{"formula": "tetragonal Mg5Pd4Ta", "sg": "#123", "xc": "ML-DFT (r2SCAN)", "dip position in the reflection spectrum [nm]": 485}
{"formula": "orthorhombic HfNiCuPd", "sg": "#47", "xc": "ML-DFT (r2SCAN)", "ν": 0.342}
{"formula": "Ba2SrSeO6", "sg": "C2/m", "xc": "ML-DFT (r2SCAN)", "arithmetic mean of the phonon frequencies [cm-1]": 307}
{"formula": "trigonal Li2SeBr6", "sg": "#162", "xc": "ML-r²SCAN shifted to the HSE06 gap with spin–orbit coupling", "refractive index perpendicular to the c axis at 589 nm": 2.93}
{"formula": "hexagonal RbMgBr3", "sg": "#194", "xc": "ML-r²SCAN+rVV10 and r²SCAN", "highest polar longitudinal optical phonon frequency [cm-1]": 320}
{"formula": "VMn5Ni2", "sg": "R-3m", "xc": "ML-DFT (r2SCAN)", "optical absorption per unit volume of a small spherical particle in water between 700 and 1350 nm [μm²/μm³]": 4.54}
{"formula": "triclinic CsSr3HfTa2O9(BO3)", "sg": "#1", "xc": "ML-DFT (r2SCAN)", "cell volume per atom [A^3/atom]": 15.0}
{"formula": "hexagonal MnW5Se12", "sg": "#189", "xc": "ML-r²SCAN+rVV10", "450 nm reflectance [%]": 38.9}
{"formula": "Cmce FeSi2(010)/F-43m CdSe(110) stack, lattice match 2", "xc": "ML-r²SCAN+rVV10 with HSE06 band edges", "conduction band offset Ec(FeSi2) − Ec(CdSe) [eV]": 1.10}
{"formula": "CrIrPd", "sg": "Pmmn", "xc": "ML-DFT (r2SCAN)", "estimated band gap in the presence of spin-orbit coupling [eV]": 0.00}
{"formula": "triclinic ordered SrTi0.5Hf0.5SiO5", "sg": "#2", "case": "T/K = 300", "xc": "ML-DFT (r2SCAN)", "phonon thermal conductivity κph in grains of size 100 nm [W/m-K]": 2.57}
{"formula": "tetragonal Ti4AlBi2", "sg": "#140", "xc": "ML-DFT (r2SCAN)", "elastic tensor component C33 [GPa]": 163}